# Machine-learning estimates (not calculations)

ML-DFT-r2SCAN gives Li3AlGa2Ag3F15 [P2_12_12_1] a hole effective mass of 27.0 m_e. ML-DFT-r2SCAN predicts that KGeBS4 [P2_1] has a hole effective mass of 1.79 m_e. ML-r2SCAN+rVV10 predicts that Cd7RhI9Cl8 [Pm] has a hole effective mass of 1.89 m_e. ML-DFT-r2SCAN gives Rb3LuGe2O7 [P6_3/mmc] a hole effective mass of 3.24 m_e. ML-r2SCAN+rVV10, averaged at 300 K predicts that MgCl2·H2O [Pnma] has a direction-averaged hole mass of 2.76 m_e. ML-r2SCAN+U gives SrAg2NiF6 [P21/c] a hole effective mass of 11.9 m_e. ML-r2SCAN+U predicts that AgCu3F7 [C2/m] has a hole effective mass of 8.2 m_e. ML-r2SCAN+rVV10 predicts that LaIn2BiSe2S2 [P-1] has a hole effective mass of 0.47 m_e. ML-r2SCAN+rVV10 gives AgBi3Te5 [P3m1] a hole effective mass of 0.45 m_e. ML-r2SCAN+rVV10 gives C16H11BiOCd2 [P-1] a hole effective mass of 3.7 m_e. ML-DFT-r2SCAN gives Y2CSe [R3m] a hole effective mass of 0.59 m_e. ML-r2SCAN+rVV10 predicts that Cs3Li3CdCl8 [R-3m] has a hole effective mass of 3.8 m_e. ML-DFT-r2SCAN predicts that Ca3ClO7 [P1] has a hole effective mass of 11.3 m_e. ML-r2SCAN+U predicts that Dy2Bi3B8As3O24 [P2_1/c] has a hole effective mass of 5.1 m_e. ML-r2SCAN+rVV10 gives Rb3FeSe3 [Cmce] a hole effective mass of 8.9 m_e. ML-r2SCAN+rVV10 gives GeTeS2 [P-421m] a hole effective mass of 1.10 m_e. ML-r2SCAN+U+rVV10 predicts that CaCeInCl6 [P-31c] has a hole effective mass of 18.4 m_e. ML-r2SCAN+rVV10 predicts that In2SeS [Pmn2_1] has a hole effective mass of 0.58 m_e. ML-r2SCAN+rVV10 predicts that Ag2PbSnCl6 [R3] has a hole effective mass of 2.18 m_e. ML-r2SCAN+rVV10 gives V4Zn4TeBr2O15 [Pccn] a hole effective mass of 7.3 m_e. ML-r2SCAN+U+rVV10 predicts that Tl2VI4H2 [C2/m] has a hole effective mass of 3.03 m_e. ML-DFT-r2SCAN gives Rb2SbCuCl8 [Immm] a hole effective mass of 2.12 m_e. ML-r2SCAN+rVV10 gives BaSrMgSbAs [Cmc2_1] a hole effective mass of 0.56 m_e. ML-r2SCAN+rVV10 gives YScS3 [C2] a hole effective mass of 0.80 m_e.